Estimates for ideal, clean interfaces

* tetragonal MoO2(001)/Co2FeSi(111) interface: ML-predicted r2SCAN+rVV10 work of separation 3.2 J/m²
* TaAs2(10-1)/NbP(001) interface: ML-predicted r2SCAN+rVV10 work of separation 3.3 J/m²